Properties predicted by machine learning for known or invented materials.

Crystal; Symmetry; System; Functional; Remark; Result
Zn(0001)/GeS monolayer junction; -; -; ML-r2SCAN+rVV10; -; unrelaxed work of separation W_sep 0.54 J/m²
LuNbO4 (lutetium niobate); C2/c; W_Nb defect; ML-r2SCAN with HSE06 band edges; further charges may be stable; E(0/-1) - E_VBM 4.64 eV
ScCuHgGeS4; Cc; dysprosium-for-copper substitution, at the allowed chemical potentials that minimize its formation energy; ML-r2SCAN with HSE06 band edges; further charges may be stable; defect formation energy with E_F halfway between the VBM and CBM 2.05 eV
LaYZn2As2O2; P4mm; -; ML-HSE06; -; electronic dielectric constant 8.5
crystalline Nb3ZrC4 on amorphous Al2O3; -; -; ML-r2SCAN; a learned potential made the glass; unrelaxed work of separation 1.26 J/m²
Zr (zirconium); P63/mmc; dilute Ag impurity; ML-r2SCAN; -; enthalpy of dissolution of the solute from its elemental form 0.29 eV
In (indium); I4/mmm; dilute Sc impurity; ML-r2SCAN; -; enthalpy of dissolution of the solute from its elemental form -0.90 eV
Al9Zn6In2Ag3S24; P-1; (001) facet; ML-r2SCAN; -; VBM depth below vacuum 5.97 eV
C10H6Br2; P21; -; ML-r2SCAN+rVV10; -; effective mass of electrons 3.8 m_0
F-43m InP(111)B on P63/mmc MoTe2(0001); -; -; ML-r2SCAN+rVV10; this method failed a lab check; W_sep 0.37 J/m²
Cr(100) on a Na2O(111) substrate; -; -; ML-r2SCAN+rVV10; this method failed a lab check; W_sep 0.50 J/m²
AsRuIrCu; F-43m; -; ML-r2SCAN; -; unscreened plasma frequency 5.97 eV